# Surrogate-model predictions for real and hypothetical materials (not simulated directly)

We ran ML-r2SCAN+rVV10 with HSE06 band edges on Ag(001) deposited on scheelite-type BaWO₄(001) and found that its barrier height ΦBn is 1.94 eV.

When Sr(111) deposited on GeO₂(110) (rutile type) is calculated with ML-r2SCAN+rVV10 with HSE06 band edges, the barrier height ΦBn is 0.22 eV.

When Ag(111) deposited on Ga₂O₃(010) (β-gallia type) is calculated with ML-r2SCAN+rVV10 with HSE06 band edges, the barrier height ΦBn is 1.49 eV.

When Ta(110) deposited on monoclinic tungsten trioxide-type WO₃(001) is calculated with ML-r2SCAN+rVV10 with HSE06 band edges, the barrier height ΦBn is -0.04 eV.

When Li(110) deposited on Ca-terminated orthorhombic perovskite-type CaSnO₃(010) is calculated with ML-r2SCAN+rVV10 with HSE06 band edges, the barrier height ΦBn is 0.07 eV.

We ran ML-r2SCAN+rVV10 with HSE06 band edges on Al(111) deposited on X2 oxyorthosilicate-type Y₂SiO₅(001) and found that its barrier height ΦBn is 2.38 eV.

When Na(110) deposited on orthorhombic perovskite-type LaScO₃(100) is calculated with ML-r2SCAN+rVV10 with HSE06 band edges, the barrier height ΦBn is 1.45 eV.

When Pt₃Sn(111) deposited on HfO₂(101) (tetragonal zirconia type) is calculated with ML-r2SCAN+rVV10 with HSE06 band edges, the barrier height ΦBn is 2.86 eV.